| Formula | Space group | System | Theory | Result |
|---|---|---|---|---|
| HfTh2MgNiO8 | Cc | - | ML-r2SCAN+U | highest magnetic moment on any atom 1.7 μ_B |
| Sr2Ni3F10 | C2/m | - | ML-r2SCAN+U | volume dependence of the magnetic moment, ∂ln m/∂ln V 0.0 |
| HfSeS | P-3m1 | at T = 300 K | ML-r2SCAN+rVV10 | lattice thermal conductivity at a grain size of 100 nm 5 W/mK |
| Cs2NaInPb2Cl8 | P3 | - | ML-r2SCAN+rVV10 | estimated smallest direct gap 2.7 eV |